# Estimates from a network trained on simulations for known or invented materials (not first-principles results)

Al₄Cd₁₁Cu₂Te₁₈ in C222₁; ML-r2SCAN+rVV10; average electron effective mass 0.130 mₑ
Rb₄U₅O₁₆Cl₂ in Pm; ML-r2SCAN; average electron effective mass 22.3 mₑ
Sr₁₂TiMn₂O₁₈ in Cc; ML-r2SCAN+U; average electron effective mass 12.2 mₑ
V₂Si₃P₂H₁₀C₅O₁₃ in P1̄; ML-r2SCAN+rVV10; average electron effective mass 28 mₑ
ZrGeAsF₉ in Cmm2; ML-r2SCAN; average electron effective mass 3.9 mₑ
GaBiO₃ in P3₁; ML-r2SCAN; average electron effective mass 0.64 mₑ
AlTi₄Ge₂AsO₁₆ in P1̄; ML-r2SCAN; average electron effective mass 2.70 mₑ
NaPa₃O₈ in R3̄m; ML-r2SCAN+rVV10; average electron effective mass 6.3 mₑ
C₁₇H₁₇BiO₂S in P2₁; ML-r2SCAN+rVV10; average electron effective mass 4.7 mₑ
KPdPO4 in R-3m; ML-r2SCAN+rVV10; average electron effective mass 1.96 mₑ
Na₂CoGa₂O₆ in C2/m; ML-r2SCAN+U; average electron effective mass 9.4 mₑ
Rb₁₂In₂Ag₃I₉Cl₆ in Cmmm; ML-r2SCAN+rVV10; average electron effective mass 0.81 mₑ